Surrogate-model predictions

crystal, space group, system, theory, remark, result
HfO2, Pca21, La on Hf's site next to Se on O's site, ML-HSE06, shallow levels aren't counted, ε(+3/+1) above the valence band maximum 1.26 eV
SiC, P63mc, "vanadium migration by the interstitial mechanism, 4H, charge +3", estimated r²SCAN, -, migration barrier 2.63 eV
sapphire (Al2O3), -, N_O substitution paired with interstitial nickel, ML-HSE06, shallow levels aren't counted, +2/+1 charge-state transition energy above the VBM 2.02 eV